Learned estimates of DFT results for materials that may not exist.

Formula & Space group & System & Method & Result \\
\hline
monoclinic CrPoBr & P2_1/m, monoclinic & neutral chromium-site vacancy, Cr-rich limit & ML-r2SCAN+rVV10 & E_f 1.36 eV \\
cubic ScMoCr4 & F-43m, cubic & - & ML-r²SCAN & E_form 0.26 eV atom⁻¹ \\
monoclinic TiWO4 & P2_1/m, monoclinic & - & ML-r²SCAN & modulus of rigidity 100 GPa \\
monoclinic Hf3CoGe3 & C2/m, monoclinic & (223) surface plane & ML-RPBE & C adsorption energy (RPBE) 1.50 eV \\
tetragonal FrLiMnS2 & I-4m2, tetragonal & - & ML-r2SCAN+rVV10 & predicted energy gap 2.52 eV \\
Ag (110)/ML ZrSe2 contact & - & - & ML-r2SCAN+rVV10 & W_ad (unrelaxed) 0.89 J/m² \\
rhombohedral HfMg2ScPd2N2 & R3, rhombohedral & - & ML-r²SCAN & bulk resistivity at room temperature 25.5 μΩ-cm \\
monoclinic MgHYO2 & C2, monoclinic & - & ML-r2SCAN+rVV10 & predicted energy gap 4.41 eV \\